{"formula": "FeAlWO6", "sg": "P42nm", "xc": "ML-r2SCAN+U", "predicted direct band gap with SOC [eV]": 2.15}
{"formula": "Zn2SiO4", "sg": "Pnma", "case": "substitutional N impurity at the O site, growth conditions most conducive to defect formation", "xc": "ML-r2SCAN with HSE06 band edges", "remark": "further charges may be stable", "formation energy in the -1 charge state with the Fermi level at the valence band maximum [eV]": 5.23}
{"formula": "MgC7 (100) surface", "sg": "P213", "case": "from the bulk band edges", "xc": "ML-HSE06", "electron affinity (EA) [eV]": 2.27}
{"formula": "BaAgZnO3", "sg": "Cmc21", "case": "neutral O vacancy", "xc": "ML-r2SCAN", "ΔM_tot per vacancy [μ_B]": 0.002}
{"formula": "ZrMn6Sn6", "sg": "P6/mmm", "xc": "ML-r2SCAN", "vibrational contribution to the free energy at 600 K [meV atom⁻¹]": -179}
{"formula": "LaAl2Sb2TeSe", "sg": "Pma2", "case": "neutral La vacancy, La-rich limit", "xc": "ML-r2SCAN+rVV10", "unrelaxed E_form [eV]": 5.5}
{"formula": "C10H7Rh3S2", "sg": "P21/m", "xc": "ML-r2SCAN+rVV10 shifted to the HSE06 gap", "lowest photon energy with direct absorption coefficient α_dir ≥ 1 μm⁻¹ [eV]": 1.54}
{"formula": "RbCdBr3", "sg": "P-1", "xc": "ML-r2SCAN+rVV10 shifted to the HSE06 gap", "index of refraction n for 589 nm light": 1.83}